Predictions of a model fitted to DFT for real and hypothetical materials (not simulated directly):

We ran ML-r²SCAN+rVV10 with HSE06 band edges on hexagonal Na3As(0001) grown on tetragonal CuInS2(101) and found that its VBO (Na3As relative to CuInS2) is 0.6 eV.

When cubic IrP3(110) grown on tetragonal HgCdTe2(100) [zincblende (110)] is calculated with ML-r²SCAN+rVV10 with HSE06 band edges, the VBO (IrP3 relative to HgCdTe2) is 1.0 eV.

When cubic AlSb(110) grown on hexagonal Sr3GaN3(0001) is calculated with ML-r²SCAN+rVV10 with HSE06 band edges, the VBO (AlSb relative to Sr3GaN3) is 1.2 eV.

When rhombohedral ScAlCO(01-12) grown on rhombohedral Al2O3(01-12) is calculated with ML-r²SCAN+rVV10 with HSE06 band edges, the VBO (ScAlCO relative to Al2O3) is 4.6 eV.

We ran ML-r²SCAN+rVV10 with HSE06 band edges on P63/mmc MnTe(11-20) on P-3m1 CaMg2N2(0001) and found that its VBO (MnTe relative to CaMg2N2) is 0.1 eV.

We ran ML-r²SCAN+rVV10 with HSE06 band edges on cubic LiBr(100) grown on hexagonal BaAgSb(10-12) and found that its VBO (LiBr relative to BaAgSb) is -4.1 eV.

When SiO2(100) (P41212) grown on hexagonal MoTe2(0001), coincidence cell 2 is calculated with ML-r²SCAN+rVV10 with HSE06 band edges, the VBO (SiO2 relative to MoTe2) is -3.4 eV.

When cubic MnS(100) grown on orthorhombic K2S3(010) is calculated with ML-r²SCAN+rVV10 with HSE06 band edges, the VBO (MnS relative to K2S3) is 0.7 eV.

When rutile CoF2(100) grown on tetragonal HfO2(101) is calculated with ML-r²SCAN+rVV10 with HSE06 band edges, the VBO (CoF2 relative to HfO2) is 0.9 eV.

When cubic NaCl(100) grown on monoclinic MgWO4(110) is calculated with ML-r²SCAN+rVV10 with HSE06 band edges, the VBO (NaCl relative to MgWO4) is 0.5 eV.

We ran ML-r²SCAN+rVV10 with HSE06 band edges on anti-PbCl2-type Cs2S(001) grown on Ba3MnNb2O9(11-20) (P-3m1) and found that its VBO (Cs2S relative to Ba3MnNb2O9) is 0.9 eV.

We ran ML-r²SCAN+rVV10 with HSE06 band edges on monoclinic Bi2In4S9(100) grown on cubic BN(110) and found that its VBO (Bi2In4S9 relative to BN) is 0.3 eV.